Estimates for ideal, clean interfaces

## molybdenum phosphide (0001) grown on thorium oxysulfide (001)
ML-predicted r2SCAN+rVV10 results
remark: this method failed a lab check: work of separation
W_sep: 2.6 J/m²

## Nb3Te(110) grown on hafnium disilicide (010)
ML-predicted r2SCAN+rVV10 results
W_sep: 4.7 J/m²

## P6/mmm YB2(11-20) on I41/amd Sn(110)
ML-predicted r2SCAN+rVV10 results
W_sep: 2.2 J/m²

## hafnium ditelluride (0001) grown on SrPd5(0001)
ML-predicted r2SCAN+rVV10 results
W_sep: 1.4 J/m²

## chromium(100) grown on Lu2WO6(001)
ML-predicted r2SCAN+rVV10 results
remark: this method failed a lab check: work of separation
W_sep: 2.3 J/m²

## zirconium carbide (100) grown on strontium orthotitanate (110)
ML-predicted r2SCAN+rVV10 results
remark: this method failed a lab check: work of separation
W_sep: 1.5 J/m²

## aluminum(110) grown on Ba3P4(010)
ML-predicted r2SCAN+rVV10 results
remark: this method failed a lab check: work of separation
W_sep: 0.8 J/m²

## I4/mmm Sr2TiO4(001) on I4mm BaSrTi2O6(110) [perovskite (100)]
ML-predicted r2SCAN+rVV10 results
W_sep: 3 J/m²

## hafnium carbide (100) grown on nickel carbide (10-14)
ML-predicted r2SCAN+rVV10 results
W_sep: 3.4 J/m²

## Pm-3m CoGa(110) on Fm-3m NaBr(100)
ML-predicted r2SCAN+rVV10 results
remark: this method failed a lab check: work of separation
W_sep: 0.3 J/m²

## I4/mmm TiAl3(101) on P4/mmm TaRu(101)
ML-predicted r2SCAN+rVV10 results
W_sep: 4.1 J/m²

## CoPt(001) grown on dititanium oxide (01-11)
ML-predicted r2SCAN+rVV10 results
W_sep: 4.1 J/m²

## CaAg(010) grown on titanium trialuminide (001)
ML-predicted r2SCAN+rVV10 results
W_sep: 1.9 J/m²

## titanium(10-10) grown on SrMg2N2(10-11)
ML-predicted r2SCAN+rVV10 results
remark: this method failed a lab check: work of separation
W_sep: 2.4 J/m²

## cobalt digermanide (110) grown on Pm(0001)
ML-predicted r2SCAN+rVV10 results
W_sep: 3.4 J/m²

## gold(001) deposited on dititanium nitride (111)
ML-predicted r2SCAN+rVV10 results
remark: this method has passed no lab check, and failed one on pairs that react
W_sep: 2.9 J/m²

## nickel disilicide (110) grown on cobalt distannide (100)
ML-predicted r2SCAN+rVV10 results
W_sep: 1.3 J/m²

## dysprosium dihydride (111) grown on VIr3(111)
ML-predicted r2SCAN+rVV10 results
W_sep: 3.2 J/m²

## P63/mmc Cr2AlC(0001) on P-6m2 MoP(10-11)
ML-predicted r2SCAN+rVV10 results
W_sep: 4.9 J/m²

## SrPd5(0001) grown on iron carbide (010)
ML-predicted r2SCAN+rVV10 results
W_sep: 4.4 J/m²

## gadolinium antimonide (100) grown on TbHg(111)
ML-predicted r2SCAN+rVV10 results
W_sep: 1.9 J/m²

## Hf5Te4(110) grown on Ti2AlN(0001)
ML-predicted r2SCAN+rVV10 results
W_sep: 2.6 J/m²

## P63/mmc TaS2(0001) on Pm-3m FeNi3(110)
ML-predicted r2SCAN+rVV10 results
W_sep: 2.2 J/m²

## lutetium stannate (110) grown on cubic cadmium selenide (110)
ML-predicted r2SCAN+rVV10 results
W_sep: 0.7 J/m²

## copper(II) sulfide (0001) grown on neodymium(0001)
ML-predicted r2SCAN+rVV10 results
W_sep: 4.4 J/m²

## hexagonal cobalt(0001) grown on Ca2PI(10-14)
ML-predicted r2SCAN+rVV10 results
remark: this method failed a lab check: work of separation
W_sep: 1.6 J/m²

## Cr(110) on Hf-ended SrHfO3(101) (orthorhombic perovskite structure)
ML-predicted r2SCAN+rVV10 results
remark: this method failed a lab check: a work of adhesion's change between two substrates
W_sep: 1.9 J/m²

## Hf5Ge3(10-10) grown on Nb3B4(001)
ML-predicted r2SCAN+rVV10 results
W_sep: 4.4 J/m²

## IrGe(001) grown on yttrium tantalate (001)
ML-predicted r2SCAN+rVV10 results
remark: this method failed a lab check: work of separation
W_sep: 1 J/m²

## Al6Ge5(10-11) grown on Ge2ON2(100)
ML-predicted r2SCAN+rVV10 results
W_sep: 3 J/m²

## K2PtS2(011) grown on silver gallium sulfide (101)
ML-predicted r2SCAN+rVV10 results
W_sep: 0.6 J/m²

## titanium monosilicide (210) grown on ferroelectric orthorhombic zirconia(100)
ML-predicted r2SCAN+rVV10 results
remark: this method failed a lab check: work of separation
W_sep: 1.9 J/m²